# A fitted model's guesses for materials that may not exist (not calculations)

formula, space group, case, functional, remark, ionization energy [eV]
SrAg2Se2 (10-12), No. 164, from the bulk band edges, ML-HSE06, -, 5.2
MnV2O4 (103), No. 141, from the bulk band edges, ML-HSE06, -, 4.8
EuOF (001), No. 129, from the bulk band edges, ML-HSE06, -, 7.7
Sn7ZrO16 (010), No. 71, from the bulk band edges, ML-HSE06, -, 8.9
CaMnSiS4 (151), No. 40, from the bulk band edges, ML-r2SCAN+rVV10, -, 6.0
ErThCuBi2S7 (001), No. 14, from the bulk band edges, ML-HSE06, 4f levels left out, 5.9
K2PtBr4 (111), No. 123, from the bulk band edges, ML-r2SCAN+rVV10, -, 5.9
BaSrOTe, Cmcm, "(100) surface, from the bulk band edges", ML-r²SCAN, -, 4.0
NiInBF6 (11-20), No. 149, from the bulk band edges, ML-HSE06, -, 7.3
Ba2MgAs2 (100), No. 72, from the bulk band edges, ML-HSE06, -, 3.1
Sn(TeO3)2 (010), No. 14, from the bulk band edges, ML-HSE06, -, 8.8
NaSrHf2Cu3F22 (011), No. 2, from the bulk band edges, ML-HSE06, -, 10.6
Ca2GaSbS5 (010), No. 62, from the bulk band edges, ML-HSE06, -, 5.0
SrGa2O4 (102), No. 122, from the bulk band edges, ML-r²SCAN, -, 6.6
Cu2Bi2O5, Pna21, "(100) surface, from the bulk band edges", ML-r²SCAN, -, 5.0
ordered CdSe0.8S0.2 (101), No. 82, from the bulk band edges, ML-HSE06, -, 6.4
MgNiGe2O6, C2/c, "(110) surface, from the bulk band edges", ML-HSE06, -, 8.0
Sr2CrPaS6 (011), No. 14, from the bulk band edges, ML-HSE06, -, 5.8
Li2MgGeSe4 (101), No. 4, from the bulk band edges, ML-HSE06, -, 6.4
MgV2O6 (110), No. 2, from the bulk band edges, ML-r2SCAN+U, -, 8.7
Na2LiAlAs2, Cmce, "(310) surface, from the bulk band edges", ML-r²SCAN, -, 4.0
C16H14 (10-3), No. 4, from the bulk band edges, ML-r²SCAN, -, 5.4
Ta3NbAg2F24 (0001), No. 194, from the bulk band edges, ML-r2SCAN+rVV10, -, 9.3
LuMnO2(BO3), No. 2, "(001) surface plane, from the bulk band edges", ML-HSE06, -, 7.6